Neural-network predictions.

formula & symmetry & method & remark & result \\
\hline
(103)-oriented GaTaC surface & P4/nmm, tetragonal & ML-PBEsol & - & work function Φ 4.05 eV \\
non-crystalline Zn$_{0.87}$Ga$_{0.13}$O$_{1.065}$ & - & ML-r2SCAN+rVV10 & a learned potential made the glass & density (d) 5.44 g/cc \\